{"compound": "Co3Al3Ge", "space_group": "R-3m", "method": "ML-r2SCAN", "plasma frequency [eV]": 4.27}
{"compound": "Y2Mn3Bi4", "space_group": "Cmcm", "method": "ML-r2SCAN", "shear modulus [GPa]": 26.1}
{"compound": "melt-quenched amorphous Si–Ti–O (29.7 at.% Si, 3.7 at.% Ti and 66.7 at.% O)", "method": "ML-r²SCAN+rVV10", "remark": "a learned potential made the glass", "Young's modulus [GPa]": 64}
{"compound": "gallium nitride (000-1) contacted by Rh2Sb", "method": "ML-r2SCAN", "interface energy [J/m²]": 1.59}
{"compound": "Pm-3n V3Sb(111) on Fm-3m TiC(100)", "method": "ML-r²SCAN+rVV10", "remark": "this method failed a lab check", "work of separation [J/m²]": 3.74}
{"compound": "Ti3Ni2Pd2Sb4", "space_group": "Pm", "method": "ML-r2SCAN", "plasma frequency [eV]": 1.08}
{"compound": "barium zirconate", "space_group": "Pm-3m", "system": "vanadium substitutional on Zr", "method": "ML-r²SCAN with HSE06 band edges", "remark": "further charges may be stable", "transition level above valence band (+1/0) [eV]": 2.30}
{"compound": "La2CrGa", "space_group": "P4/mmm", "method": "ML-r2SCAN", "plasma frequency [eV]": 3.34}
{"compound": "amorphous Hf75Fe25 oxynitride with 42% N", "method": "ML-r²SCAN+rVV10", "remark": "a learned potential made the glass", "density [g/cm³]": 9.21}
{"compound": "Ge2Se3S", "space_group": "Pmn21", "method": "ML-r²SCAN+rVV10", "hole mass [m_e]": 0.91}
{"compound": "ZrRhAu2", "space_group": "P4/nmm", "method": "ML-PBEsol", "resistivity at 300 K [μΩ cm]": 14.2}
{"compound": "amorphous Sb55Se25Si20", "method": "ML-r²SCAN+rVV10", "remark": "a learned potential made the glass", "density [g/cm³]": 5.05}
{"compound": "NaGaUCl6", "space_group": "P-31c", "method": "ML-r²SCAN+U", "hole mass [m_e]": 2.69}
{"compound": "SrSnSi4O10", "space_group": "P4/ncc", "method": "ML-HSE06", "predicted band gap [eV]": 4.59}
{"compound": "Sn2Sb", "space_group": "I4/mmm", "method": "ML-HSE06", "predicted band gap [eV]": 0.00}
{"compound": "Mo(110) on C(0001) (graphite structure)", "method": "ML-r²SCAN+rVV10", "remark": "this method failed a lab check", "work of separation [J/m²]": 1.10}
{"compound": "Ni3B on ZnO(000-1)", "method": "ML-r2SCAN", "interface energy [J/m²]": 1.73}
{"compound": "Rb2NaNi2F7", "space_group": "I4/mmm", "method": "ML-r²SCAN+U", "electron effective mass [m_e]": 5.3}
{"compound": "YCr2P2Rh5C2", "space_group": "Cm", "method": "ML-r2SCAN", "remark": "without LO-TO splitting", "highest zone-center phonon [cm-1]": 767}
{"compound": "Te5Ni8Ga3", "space_group": "Pm-3m", "method": "ML-PBEsol", "bulk modulus [GPa]": 104}
{"compound": "Si6O2F4", "space_group": "P21/c", "method": "ML-r2SCAN", "electronic permittivity by r2SCAN": 4.29}
{"compound": "In0.25Ga0.75As0.4375P0.5625/Al0.8125Ga0.1875As0.5625P0.4375 on GaAs(001)", "method": "ML-HSE06 + SOC", "remark": "this method failed a lab check", "electron barrier from the first layer into the second [eV]": -0.08}
{"compound": "La2BiGe2", "space_group": "C2/m", "method": "ML-r2SCAN", "predicted band gap [eV]": 0.00}
{"compound": "Fr2KSb", "space_group": "Pc", "method": "ML-r²SCANh", "electronic permittivity": 6.20}
{"compound": "gold(III) phosphate(102) surface", "space_group": "I-4", "system": "from the bulk band edges", "method": "ML-HSE06", "ionization potential [eV]": 9.36}
{"compound": "Ag2Mg2SiO5", "space_group": "C2", "system": "(102) surface, from the bulk band edges", "method": "ML-r2SCAN", "ionization potential [eV]": 5.53}
{"compound": "CoPt7", "space_group": "Fm-3m", "method": "ML-r2SCAN", "resistivity at 300 K [μΩ cm]": 9.7}
{"compound": "K2Zn3I8", "space_group": "Cm", "method": "ML-r2SCAN", "electronic permittivity": 3.50}
{"compound": "ErMoO4Cl", "space_group": "C2/m", "system": "Nb_Mo, in the growth that favours it most", "method": "ML-r²SCAN with HSE06 band edges", "remark": "further charges may be stable", "formation energy with Fermi level in mid gap [eV]": 2.43}
{"compound": "Nd2Hf3ScHg5Au4", "space_group": "P21/m", "method": "ML-r2SCAN", "formation energy [eV/atom]": -0.54}
{"compound": "RbB2PS6", "space_group": "Immm", "method": "ML-r2SCAN", "hole mass [m_e]": 2.30}
{"compound": "YSBr", "space_group": "Pmmn", "method": "ML-r²SCAN+rVV10", "remark": "without LO-TO splitting", "highest zone-center phonon [cm-1]": 314}